Machine-learning estimates, not calculations

| crystal | method | remark | work of separation [J m-2] |
|---|---|---|---|
| film of IrO$_{2}$(110) on cubic GaN(100) | surrogate r2SCAN+rVV10 | this method failed a lab check: work of separation | 4.48 |
| Pnma NiGe(101) on Fm-3m Cu(100) | surrogate r2SCAN+rVV10 | - | 2.93 |
| film of TaSi$_{2}$(10$\bar{1}$0) on ZrRu(100) | surrogate r2SCAN+rVV10 | - | 5.14 |
| film of CdTe(111)A on RbTmO$_{2}$(0001) | surrogate r2SCAN+rVV10 | - | 0.24 |
| film of PtSn(10$\bar{1}$0) on TlInTe$_{2}$(110) | surrogate r2SCAN+rVV10 | this method failed a lab check: work of separation | 1.09 |
| film of CaZrO$_{3}$(100) on OsSb$_{2}$(110) | surrogate r2SCAN+rVV10 | - | 0.65 |
| film of LaCuOS(001) on CeO$_{2}$(111) | surrogate r2SCAN+rVV10 | - | 1.08 |
| film of W$_{2}$B(101) on BaH$_{2}$(011) | surrogate r2SCAN+rVV10 | this method failed a lab check: work of separation | 1.88 |
| film of Cr$_{2}$O$_{3}$(01$\bar{1}$2) on Sr$_{3}$V$_{2}$O$_{8}$(0001) | surrogate r2SCAN+rVV10 | - | 1.19 |
| film of Sc$_{5}$Ge$_{3}$(10$\bar{1}$1) on Ti$_{6}$Ge$_{5}$(011) | surrogate r2SCAN+rVV10 | - | 3.21 |
| film of Zr$_{3}$AlN(001) on Ti$_{8}$Se$_{3}$(20$\bar{1}$) | surrogate r2SCAN+rVV10 | - | 3.51 |
| film of CaO(100) on BaS(100) | surrogate r2SCAN+rVV10 | - | 0.45 |